| Compound | Space group | Method | Remark | Estimated band gap [eV] |
|---|---|---|---|---|
| S₄Sm₂TeZr | P2₁/c | ML-HSE06 hybrid DFT | 4f levels left out | 1.16 |
| FeO₈RbW₂ | P-3 | ML-HSE06 hybrid DFT | - | 4.10 |
| PbTlSeCl | Pmn21 | ML-HSE06 hybrid DFT | - | 1.41 |
| InLiMgRaTe₄ | I-4 | ML-HSE06 hybrid DFT | - | 2.23 |
| Ga₄O₁₂Zr₃ | P-1 | ML-HSE06 hybrid DFT | - | 5.35 |
| BaF₅Mn | Cc | ML-HSE06 hybrid DFT | - | 3.94 |
| CdGe₃P₇Se₄ | R-3m | ML-HSE06 hybrid DFT | - | 0.00 |
| CsLuSe₃Zn | P2 | ML-DD-r2SCANH with spin-orbit coupling | - | 3.66 |
| ordered Sb₂Se₀.₇₅S₂.₂₅ | P-1 | ML-HSE06+D3 | - | 1.63 |
| CO₅Y₂ | Pnma | ML-DD-r2SCANH with spin-orbit coupling | - | 7.65 |
| BeCdCs₁₂Ge₂Sb₈ | P2₁/m | ML-DD-RSH-CAM | - | 1.56 |
| ClCu₃Se₂ | Cc | ML-HSE06 hybrid DFT | - | 0.00 |
| C₂₄H₂₂Br₆N₄O₂Hg | P-1 | ML-HSE06 hybrid DFT | - | 3.15 |
| BeF₆TlY | P2₁/m | ML-G0W0 with spin-orbit coupling | - | 8.29 |
| MoS₈Ta₃ | Cm | ML-HSE06 hybrid DFT | - | 0.00 |
| GePt₆Te₂ | I4mm | ML-HSE06 hybrid DFT | - | 0.00 |
| Sc3As2Se6 | I213 | ML-HSE06 hybrid DFT | - | 0.08 |
| BeBa3As2 | I-4m2 | ML-HSE06 with spin-orbit coupling | - | 0.06 |
| C2Mn2O5 | P-3m1 | ML-HSE06 hybrid DFT | - | 4.40 |
| Cs₃PS₂Te₂ | Fmm2 | ML-HSE06 hybrid DFT | - | 2.12 |
| AuGaPd₂ | P4/mmm | ML-HSE06 hybrid DFT | - | 0.00 |
| As₂CsNbO₈ | C2/m | ML-HSE06 hybrid DFT | - | 4.22 |
| F₆MgNi₂ | R-3 | ML-HSE06 hybrid DFT | - | 6.28 |
| MnO₃Zr | R3c | ML-HSE06 hybrid DFT | - | 4.59 |
| InNb₆Te₈ | P-6 | ML-HSE06+D3 | - | 0.00 |
| H₁₄N₁₇O₃S | P-1 | ML-HSE06 hybrid DFT | - | 3.54 |
| I₁₂Li₂NaRb₉ | Aem2 | ML-HSE06 hybrid DFT | - | 4.62 |
| Cl₁₅MnNp₆ | Im-3m | ML-HSE06 hybrid DFT | - | 2.20 |
| O₆RuScSr | P-31c | ML-HSE06 hybrid DFT | - | 0.87 |
| HfO₈Tc₂ | P2/c | ML-HSE06 hybrid DFT | - | 0.79 |
| CrMnO₈Pa₂ | I-4 | ML-HSE06 hybrid DFT | - | 2.18 |
| In₁₀Mg₆O₂Ti | C2/m | ML-HSE06 hybrid DFT | - | 0.00 |